Properties predicted by machine learning for real and hypothetical materials (not calculations).

Q: What does ML-r2SCAN give for Y3Mg2Ni2 (space group P-3m1)?
A: The ε″ (interband, 2 eV) is 14.9.

Task: estimate the ML-r2SCAN result for BaLa$_4$Si$_3$O$_{13}$ (space group #173).
Answer: stiffness matrix element C$_{44}$ 53.4 GPa

Q: What does ML-r2SCAN+rVV10 give for Cs$_2$AgAs (space group #63)?
A: The largest gap in the vibrational density of states (VDOS) is 26 cm^-1.

Task: estimate the ML-r2SCAN result for Mg$_6$SiPbO$_{10}$ (space group #7).
Answer: dE_g/dP 27 meV/GPa

Task: estimate the ML-r2SCAN result for double perovskite Ca$_2$ZnWO$_6$ (at T = 300 K).
Answer: phononic part of the thermal conductivity 3.6 W/m-K

Task: estimate the ML-r2SCAN result for Ca$_2$Pt$_4$InSn$_3$ (space group #115).
Answer: ε″ (interband, 1 eV) 33.8

Task: estimate the ML-r2SCAN result for MgScCrSe4 (space group Imma).
Answer: average phonon frequency ⟨ω⟩ 176 cm^-1

Q: What does ML-r2SCAN give for Ca3Y3Sc4AlZn (space group P4/mmm)?
A: The L* is 78.9.

Q: What does ML-r2SCAN + SOC give for Cs$_2$Na$_4$LiAgO$_4$ (space group #216)?
A: The SOC-induced valence-band spin splitting is 0.02 meV.

Task: estimate the ML-HSE06 result for RuAs$_3$O$_9$ (space group #14).
Answer: RI 1.82

Task: estimate the ML-r2SCAN result for Ag4Au5Zn (space group P4/mmm).
Answer: hyperbolic bandwidth 0.000 eV

Q: What does ML-r2SCAN give for Sr2La7Y2CoBi4Au3 (space group I4/mmm)?
A: The figure of merit ρ$_{0λ}$ is 35.8 ×10⁻¹⁶ Ω m².

Task: estimate the ML-r2SCAN with HSE06 band edges result for a H$_\text{i}$ center in SiC (space group #186) (in the growth limit that most favours this defect) (remark: further charges may be stable).
Answer: E$_{form}$ at the VBM (q = 0) 3.72 eV

Task: estimate the ML-r2SCAN result for CaCuGe$_2$ (space group #63).
Answer: resistivity × MFP, worst axis 43.8 ×10⁻¹⁶ Ω m²

Q: What does ML-r2SCAN give for Hf$_6$PdSn$_2$ (space group #189)?
A: The resistivity × MFP, worst axis is 58 ×10⁻¹⁶ Ω m².

Task: estimate the ML-r2SCAN result for HfMnTaSn (space group #216).
Answer: reflectance dip wavelength 550 nm

Task: estimate the ML-r2SCAN + SOC result for H$_{20}$Ru$_4$C$_{19}$SO$_7$ (space group #2).
Answer: SOC-induced spin-splitting parameter α (conduction band) 0.0000 eV Å

Task: estimate the ML-r2SCAN + SOC result for CdPtP$_2$O$_7$ (space group #74).
Answer: spin splitting of the conduction band 0.0 meV

Q: What does ML-r2SCAN give for Rh$_2$PtAl$_3$ (space group #194)?
A: The solar absorptance of an opaque sample is 41.0 %.

Q: What does ML-r2SCAN give for Y4Zn2Ag2Sb2O13 (space group Imm2)?
A: The maximum phonon wavenumber is 723 cm^-1.

Task: estimate the ML-r2SCAN result for Cu7SnNa2Te2 (space group I4/mmm).
Answer: N(E$_F$) 0.245 per eV per atom

Q: What does ML-r2SCAN give for Ta$_2$NiPt$_3$ (space group #47)?
A: The density of states at the Fermi energy is 0.556 per eV per atom.

Task: estimate the ML-r2SCAN+rVV10 result for Cu (001)/Zr-terminated CaZrO$_3$ (010) (remark: this method failed a lab check).
Answer: Young contact angle θ$_Y$ 111 degrees

Q: What does ML-r2SCAN give for Sr$_2$Rh$_6$SiB (space group #166)?
A: The ε″ (interband, 1.5 eV) is 25.0.